Every entry in this file is a machine-learned estimate of what the listed functional would return, not a calculated or measured result. Some random noise has been added.

The predicted relaxed work of adhesion for a layer of Sn(100) on a substrate of NbC(001) with carbon impurities at 6.4e14 cm⁻² sandwiched between them (remark: this method has passed no lab check, and failed one on pairs that react), using ML-estimated r2SCAN+rVV10, is about 1.5 J m⁻².
The value we adopt for the ML-estimated r2SCAN+rVV10 relaxed film-substrate work of separation of Ag(111) on Ni2B(112) with nitrogen at a dose of 2.8e14 cm^-2 trapped beneath the film (remark: this method has passed no lab check, and failed one on pairs that react) is 2.1 J m⁻².
Density functional theory with ML-estimated r2SCAN+rVV10 puts the film-substrate work of separation (including relaxation, with the impurity remaining on the surface where it is more stable) for Pt(111) in contact with B-ended ReB2(0001) across an interface containing 7.9e14 fluorine atoms per square centimetre (remark: this method has passed no lab check, and failed one on pairs that react) at about 0.9 J m⁻².
In ML-estimated r2SCAN, the relaxed film-substrate work of separation associated with the Ta(110)-on-C-ended Ti3AlC(111) interface carrying chlorine impurities at 3.3e14 cm⁻² (remark: not checked against measurements) is about 2.5 J m⁻².
Using ML-estimated r2SCAN+rVV10, we find that the work of separation for a layer of Ta(110) on a substrate of MgO(110) with nitrogen at an areal density of 9.2 nm^-2 sandwiched between them (remark: this method failed a lab check: a work of adhesion's change between two substrates) is about 1.90 J m⁻².
Based on ML-estimated r2SCAN+rVV10, the work of separation after relaxation for the Ti(0001)/AlF3(10-10) interface after the addition of 5.0e14 atoms/cm² of fluorine (remark: this method failed a lab check: a work of adhesion's change between two substrates) is estimated at 1.15 J m⁻².
Density functional theory with ML-estimated r2SCAN puts the relaxed work of separation (cost per unit area of detaching the film, with the impurity on the more favourable face) for an overlayer of Na(110) on BaO(001) with 1.1e15 atoms/cm² of carbon at the buried interface (remark: not checked against measurements) at 0.0 J m⁻².
The ML-estimated r2SCAN+rVV10 result for the work of separation after relaxation of Ru(0001) bonded to C-ended W2C(110) with fluorine at a dose of 5.8e14 cm^-2 in between (remark: this method has passed no lab check, and failed one on pairs that react) is about 1.43 J m⁻².
